Estimated by a model fitted to DFT

We ran ML-estimated r2SCAN+rVV10 on cubic ScAl3 (100) deposited on orthorhombic CrB (111) and found that its work of separation is 3.33 J/m².
When cubic RhSi (111) deposited on cubic K2PtCl6 (111) is calculated with ML-estimated r2SCAN+rVV10 (remark: this method failed a lab check: work of separation), the work of separation is 1.24 J/m².